Machine-learning estimates, not calculations

When a complex of a Ge_Zn substitution and a N_i interstitial in wurtzite ZnO in P63mc is calculated with estimated HSE06 (remark: shallow levels aren't counted), the (+2/+1) level measured from the valence band maximum is 0.43 eV.

When a Ti atom occupying a Hf site beside P in place of one Hf atom in polar orthorhombic HfO2 is calculated with ML-estimated HSE06, the binding energy (positive if they attract) (P_Hf(-1) + Ti_Hf(-1) → P_Hf–Ti_Hf(-2)) is 0.17 eV.

We ran ML-predicted HSE06 on a single In atom replacing Ge as a nearest neighbour of the Na-on-Ge substitution in quartz-type GeO2 and found that its binding energy (positive if they attract) (Fermi level at mid-gap) is 0.31 eV.

When N on O's site next to Si on O's site in α-Al2O3 is calculated with ML-HSE06, the binding energy in the neutral charge state is 2.21 eV.